Estimates for ideal, clean interfaces

At the ML-r²SCAN+rVV10 level, cubic LaMg(110)/PbFCl-type BaHCl(001) (remark: this method failed a lab check: work of separation) shows a W$_{sep}$ of 0.37 J/m^2.
At the ML-r²SCAN+rVV10 level, C15 MgCu$_2$(110)/ferroelectric orthorhombic ZrO$_2$(100) (remark: this method failed a lab check: work of separation) shows a W$_{sep}$ of 1.39 J/m^2.
At the ML-r²SCAN+rVV10 level, Pm-3m YMg(100) on Pnma LaCrO3(100) (remark: this method failed a lab check: work of separation) shows a W$_{sep}$ of 3.05 J/m^2.
At the ML-r²SCAN+rVV10 level, hexagonal SrPd$_5$(0001)/γ-Bi$_2$MoO$_6$(120) (remark: this method failed a lab check: work of separation) shows a W$_{sep}$ of 1.43 J/m^2.
According to ML-r²SCAN+rVV10, fcc Cu(110)/orthorhombic Ca$_2$Ge(001) (remark: this method failed a lab check: work of separation) has a W$_{sep}$ of 1.84 J/m^2.
At the ML-r²SCAN+rVV10 level, P-4m2 AlGaAs2(112) [zincblende (110)] on I-42d AgInS2(110) shows a W$_{sep}$ of 1.51 J/m^2.
At the ML-r²SCAN+rVV10 level, D022 NbGa$_3$(112)/AlB2-type YSi$_2$(10$\bar{1}$0) shows a W$_{sep}$ of 1.88 J/m^2.
According to ML-r²SCAN+rVV10, the Sr-ended cubic perovskite-structured SrVO$_3$(001)–Ir(111) interface (remark: this method has passed no lab check, and failed one on pairs that react) has a W$_{sep}$ of 1.5 J/m^2.
At the ML-r²SCAN+rVV10 level, hexagonal WB$_2$(0001)/L12 VRh$_3$(111) shows a W$_{sep}$ of 5.65 J/m^2.
According to ML-r²SCAN+rVV10, Fm-3m ScB12(110) on P42/nmc HgI2(001) (remark: this method failed a lab check: work of separation) has a W$_{sep}$ of 1.06 J/m^2.
According to ML-r²SCAN+rVV10, orthorhombic Hf$_3$AlN(001)/tetragonal BaCu$_2$O$_2$(100) (remark: this method failed a lab check: work of separation) has a W$_{sep}$ of 2.2 J/m^2.
According to ML-r²SCAN+rVV10, rhombohedral Ni$_3$C(01$\bar{1}$2)/hexagonal GaN(10$\bar{1}$0) (remark: this method failed a lab check: work of separation) has a W$_{sep}$ of 2.54 J/m^2.